Surrogate-model predictions

Zr5Te6 (11-20) on Nd2O2S (0001); ML-predicted r2SCAN+rVV10 (remark: this method failed a lab check: work of separation); ideal work of separation (W_sep) 1.11 J/m^2
F-43m ZnS(110) on R-3m NaLuS2(0001); ML-predicted r2SCAN+rVV10; ideal work of separation (W_sep) 0.26 J/m^2
Pd (001)/KCl (110); ML-predicted r2SCAN+rVV10 (remark: this method failed a lab check: a work of adhesion's change between two substrates); separation work 0.65 J/m^2
Pm-3m SrTl(110) on P213 RuGe(110); ML-predicted r2SCAN+rVV10 (remark: this method failed a lab check: work of separation); ideal work of separation (W_sep) 1.98 J/m^2
MnAl (001) on BiTi8O7 (010); ML-predicted r2SCAN+rVV10; ideal work of separation (W_sep) 2.42 J/m^2
I4/mmm ZrH2(112) on R-3m LiRhO2(0001); ML-predicted r2SCAN+rVV10 (remark: this method failed a lab check: work of separation); ideal work of separation (W_sep) 1.62 J/m^2
C2/m CuAl(11-2) on Im-3m Li(110); ML-predicted r2SCAN+rVV10; ideal work of separation (W_sep) 1.91 J/m^2
Ti3InN (110) on NdSe (100); ML-predicted r2SCAN+rVV10; ideal work of separation (W_sep) 2.28 J/m^2
SnO (001) on ZnCr2O4 (100); ML-predicted r2SCAN+rVV10; ideal work of separation (W_sep) 0.85 J/m^2
I4/mmm Ba4As2O(001) on F-43m ZnSe(100); ML-predicted r2SCAN+rVV10; ideal work of separation (W_sep) 1.07 J/m^2
HfB2 (11-20) on RbLuSe2 (11-20); ML-predicted r2SCAN+rVV10 (remark: this method failed a lab check: work of separation); ideal work of separation (W_sep) 1.22 J/m^2
Pt2B (0001) on Zn2V2O7 (111); ML-predicted r2SCAN+rVV10 (remark: this method failed a lab check: work of separation); ideal work of separation (W_sep) 1.26 J/m^2
Na (110) on MgTi2O5 (023); ML-predicted r2SCAN+rVV10 (remark: this method failed a lab check: work of separation); ideal work of separation (W_sep) 0.96 J/m^2
Ho2O2Se (01-11) on ThCu2P2 (10-11); ML-predicted r2SCAN+rVV10; ideal work of separation (W_sep) 1.17 J/m^2
body-centered cubic W (100) on AgScSe2 (10-12); ML-predicted r2SCAN+rVV10 (remark: this method failed a lab check: work of separation); ideal work of separation (W_sep) 2.39 J/m^2
TmIn3 (100) on Co2Al9 (001); ML-predicted r2SCAN+rVV10; ideal work of separation (W_sep) 2.39 J/m^2
Nb5B6 (010) on SrGa4 (101); ML-predicted r2SCAN+rVV10; ideal work of separation (W_sep) 3.35 J/m^2
Cu3Au (111)/B-terminated HfB2 (0001); ML-predicted r2SCAN+rVV10 (remark: this method has passed no lab check, and failed one on pairs that react); separation work 3.61 J/m^2
SrTiO3 (110) on Bi2S3 (100); ML-predicted r2SCAN+rVV10; ideal work of separation (W_sep) 0.66 J/m^2
TiRu (100) on Nb (110); ML-predicted r2SCAN+rVV10; ideal work of separation (W_sep) 4.88 J/m^2
P63/m Nb3Te4(10-10) on Fm-3m MgO(100); ML-predicted r2SCAN+rVV10 (remark: this method failed a lab check: work of separation); ideal work of separation (W_sep) 0.63 J/m^2
Nb5Te4 (100) on InNbO4 (110); ML-predicted r2SCAN+rVV10 (remark: this method failed a lab check: work of separation); ideal work of separation (W_sep) 0.88 J/m^2
CuAu (101)/AlPO4 (10−12); ML-predicted r2SCAN+rVV10 (remark: this method failed a lab check: a work of adhesion's change between two substrates); separation work 0.58 J/m^2
Pt (100) on NiS (11-20); ML-predicted r2SCAN+rVV10; ideal work of separation (W_sep) 2.52 J/m^2